Approximate values from a learned model for real and hypothetical materials (not calculations)

Task: estimate the ML-r2SCAN+rVV10 result for amorphous 33.3Al2O3-38.7SiO2-28HfO2 (mol%) (remark: a learned potential made the glass).
Answer: Young's modulus 118 GPa

Q: What does ML-r2SCAN+rVV10 with HSE06 band edges give for a film of Ho(10-10) [P6_3/mmc] on Sr3Sn2O7(100) [Cmcm] (remark: this method failed a lab check; 4f levels left out)?
A: The electron barrier is -0.23 eV.

Task: estimate the ML-r2SCAN result for an amorphous SiO2/HfO2 gate stack with 75% P–25% Lu oxide dipole layer (remark: a learned potential made the glass; this method failed a lab check; the HfO2 is largely crystalline).
Answer: threshold shift -0.378 V

Q: What does ML-PBEsol give for Na3Mg3Zr7TaN14 (R3)?
A: The bulk modulus is 174 GPa.

Task: estimate the ML-r2SCAN result for amorphous Sn53Zn6Se41 (remark: a learned potential made the glass).
Answer: static dielectric constant 30.7

Task: estimate the ML-r2SCAN result for Mo2C in contact with AlN(000-1).
Answer: interface energy 2.27 J/m²

Task: estimate the ML-r2SCAN+rVV10 result for amorphous Si31As8Se34Nb27 (remark: a learned potential made the glass).
Answer: formation energy -0.39 eV/atom

Task: estimate the ML-r2SCAN result for La3IrPt2Sn3 (P-62m).
Answer: shear modulus 47.1 GPa

Task: estimate the ML-r2SCAN result for KTiPtAuSb2 (R3m).
Answer: formation energy -0.62 eV/atom

Task: estimate the ML-r2SCAN result for a Rb2Sr2Mg10Se2O19(001) slab (P2_1).
Answer: ionization potential 2.98 eV

Task: estimate the ML-r2SCAN+rVV10 result for Pt(001) on top of B-terminated TiB2(0001) (remark: this method failed a lab check).
Answer: work of separation 4.88 J/m²

Task: estimate the ML-r2SCAN+rVV10 result for monolayer WS2 on As(01-12).
Answer: unrelaxed work of separation 0.36 J/m²

Q: What does ML-r2SCAN+rVV10 give for the (111) surface of AgSi (Pnma)?
A: The surface energy is 0.85 J/m2.

Q: What does ML-r2SCAN give for Mg3Te4 (C2/m)?
A: The electronic permittivity by r2SCAN is 9.2.

Task: estimate the ML-r2SCAN with HSE06's shift result for non-crystalline Al<sub>0.7</sub>Zr<sub>0.3</sub>O<sub>x</sub>N<sub>y</sub> (N/(N+O) = 0.52) (remark: a learned potential made the glass; this method failed a lab check).
Answer: estimated Tauc gap 3.65 eV

Q: What does ML-r2SCAN with HSE06 band edges give for the N_O defect in BaTi2O5 (Pnma) (remark: further charges may be stable)?
A: The transition level above valence band (0/-1) is 1.97 eV.